Estimated by a model fitted to DFT

We ran estimated r²SCAN+rVV10 on NbSb2(10-1) [C2/m]/MgTe(10-10) [P63mc] (remark: this method failed a lab check: work of separation) and found that its W_sep is 0.52 J/m^2.
We ran estimated r²SCAN+rVV10 on Zr3Ge(100) [P42/n]/CaF2(110) [Fm-3m] (remark: this method failed a lab check: work of separation) and found that its W_sep is 1.2 J/m^2.
We ran estimated r²SCAN+rVV10 on Sn(100) [I41/amd]/Hf3Al3C5(0001) [P63/mmc] and found that its W_sep is 2.2 J/m^2.
When YIr2(111) [Fd-3m]/PrHg(111) [Pm-3m] is calculated with estimated r²SCAN+rVV10, the W_sep is 3.99 J/m^2.
When the thortveitite-structured Sc2Si2O7(110)–Pt3Sn(111) interface is calculated with estimated r²SCAN+rVV10 (remark: this method failed a lab check: a work of adhesion's change between two substrates), the W_sep is 0.71 J/m^2.
We ran estimated r²SCAN+rVV10 on RuB2(001) [Pmmn]/VNi3(101) [I4/mmm] and found that its W_sep is 4.96 J/m^2.
When TiN(100) [Fm-3m]/RuTe2(100) [Pa-3] is calculated with estimated r²SCAN+rVV10 (remark: this method failed a lab check: work of separation), the W_sep is 0.81 J/m^2.
When ScAl3(110) [Pm-3m]/V2GaC(10-10) [P63/mmc] is calculated with estimated r²SCAN+rVV10, the W_sep is 2.21 J/m^2.
We ran estimated r²SCAN+rVV10 on the FeSi-structured RhSi(110)–AgMg(110) interface (remark: this method has passed no lab check, and failed one on pairs that react) and found that its W_sep is 2.28 J/m^2.
We ran estimated r²SCAN+rVV10 on Fd-3m Pd13Te3(111) on Pm-3m MgPd(111) and found that its W_sep is 3.57 J/m^2.
We ran estimated r²SCAN+rVV10 on YB2(10-11) [P6/mmm]/BaZnOS(010) [Cmcm] (remark: this method failed a lab check: work of separation) and found that its W_sep is 0.89 J/m^2.
When Fm-3m DyH2(111) on P63/mmc Na3P(0001) is calculated with estimated r²SCAN+rVV10 (remark: this method failed a lab check: work of separation), the W_sep is 0.62 J/m^2.
When LaMg3(100) [Fm-3m]/NbRh3(110) [Pm-3m] is calculated with estimated r²SCAN+rVV10, the W_sep is 3.99 J/m^2.
We ran estimated r²SCAN+rVV10 on Co2Al9(001) [P21/c]/V8N(100) [P42/mnm] and found that its W_sep is 4.5 J/m^2.
We ran estimated r²SCAN+rVV10 on the monoclinic tungsten trioxide-structured WO3(−101)–Ni(111) interface (remark: this method failed a lab check: a work of adhesion's change between two substrates) and found that its W_sep is 1.01 J/m^2.
When Pm-3m ZrRu(100) on Pm-3m SrMg(111) is calculated with estimated r²SCAN+rVV10, the W_sep is 3.3 J/m^2.